formula, symmetry, functional, result
AuGeLaS6, P63/mmc, ML-HSE06, predicted band gap 1.35 eV
Ba impurity in Al at T = 650 K, -, ML-r²SCAN, free energy of segregation to grain boundaries -2.23 eV